Approximate values: calculated results with some random noise added.

Density functional theory with approximate r2SCAN+rVV10 puts the work of separation per unit area for cubic cadmium selenide (110) with a copper(110) overlayer (remark: this method failed a lab check: work of separation) at 1.61 J/m².
Our approximate hybrid DFT (HSE06) estimate of the E_b (Al_Ti (q = -1) + Nb_Ti (q = +1) -> (Al_Ti-Nb_Ti) (q = 0), energy released on pairing) for Ti-site Nb adjacent to Ti-site Al in tetragonal SrTiO₃ (I4/mcm) (remark: sensitive to the host's soft mode; the perfect host can distort, which the reference lacks) is about 0.48 eV.
The approximate DFT (r2SCAN) result for the maximum E_saddle among steps that move the dopant of vacancy-assisted diffusion of substitutional Pd on Ta sites in WC-type TaN is about 1.4 eV.
If approximate r2SCAN with hybrid band edges is used for a-Nd₀.₆Ga₀.₄O₀.₉₁N₀.₃₉/indium phosphide (remark: a learned potential made the glass; this method failed its lab check; 4f levels left out), the resulting hole barrier height is 0.51 eV.
